| Formula | Space group | Theory | Bulk modulus B0 [GPa] |
|---|---|---|---|
| ZrTaCu₃B₂W | Imma | ML-r2SCAN meta-GGA | 224 |